## amorphous SiO$_{2}$/HfO$_{2}$ stack with an oxide layer whose cations are 75% gallium and 25% silver
ML-DFT (r2SCAN) results
remark: a learned potential made the glass; this method failed a lab check; the HfO2 is largely crystalline
threshold-voltage change (ΔV$_{TH}$): -0.334 V

## amorphous SiO2/HfO2 with an oxide layer of 75% Ge and 25% Yb
ML-DFT (r2SCAN) results
remark: a learned potential made the glass; this method failed a lab check; the HfO2 is largely crystalline
threshold-voltage change (ΔV$_{TH}$): -0.090 V

## amorphous SiO$_{2}$/HfO$_{2}$ gate stack with PbO_x dipole layer
ML-DFT (r2SCAN) results
remark: a learned potential made the glass; this method failed a lab check; the HfO2 is largely crystalline
threshold-voltage change (ΔV$_{TH}$): -0.914 V

## amorphous SiO$_{2}$/HfO$_{2}$ stack with an oxide layer whose cations are 50% titanium and 50% yttrium
ML-DFT (r2SCAN) results
remark: a learned potential made the glass; this method failed a lab check; the HfO2 is largely crystalline
threshold-voltage change (ΔV$_{TH}$): -0.182 V